Output of a DFT surrogate

compound & functional & remark & result \\
\hline
interface of In$_{0.1875}$Al$_{0.8125}$As$_{0.1875}$P$_{0.8125}$ with AlAs$_{1-x}$P$_x$ (x = 0.75), (001) orientation, at the in-plane lattice constant of GaAs & ML-HSE06 with spin–orbit coupling & this method failed a lab check & barrier height for holes going from In$_{0.1875}$Al$_{0.8125}$As$_{0.1875}$P$_{0.8125}$ to AlAs$_{0.25}$P$_{0.75}$ 0.0 eV \\
interface of ZnSe$_{1-x}$Te$_x$ (x = 0.125) with GaAs, (001) orientation, at the in-plane lattice constant of GaAs & ML-HSE06 with spin–orbit coupling & this method failed a lab check & barrier height for holes going from ZnSe$_{0.875}$Te$_{0.125}$ to GaAs -0.6 eV \\